Machine-learning estimates, not calculations

Task: estimate the ML-r2SCAN+rVV10 result for rhombohedral MoS2(0001) on a 4H SiC(0001)B substrate.
Answer: work of separation 0.74 J/m²

Task: estimate the ML-r2SCAN+rVV10 result for Al(001) on NbC(110) (rock salt structure) (remark: this method has passed no lab check, and failed one on pairs that react).
Answer: work of separation 3.35 J/m²

Task: estimate the ML-r2SCAN+rVV10 result for Au(100) on a LaCuOSe(102) substrate (remark: this method failed a lab check: work of separation).
Answer: work of separation 1.13 J/m²

Q: What does ML-r2SCAN+rVV10 give for Ca2ZnN2(001) on an InP(100) substrate?
A: The work of separation is 1.16 J/m².

Q: What does ML-r2SCAN+rVV10 give for TiSi(001) on a CdZnTe2(100) [zincblende (110)] substrate (remark: this method failed a lab check: work of separation)?
A: The work of separation is 1.31 J/m².

Task: estimate the ML-r2SCAN+rVV10 result for V5Si3(110) on a Ta(110) substrate.
Answer: work of separation 4.85 J/m²

Task: estimate the ML-r2SCAN+rVV10 result for Ag3Sn(001) on a BaGeF6(11-20) substrate (remark: this method failed a lab check: work of separation).
Answer: work of separation 0.34 J/m²

Task: estimate the ML-r2SCAN+rVV10 result for HfMo2(100) on an YPt2(100) substrate.
Answer: work of separation 5.11 J/m²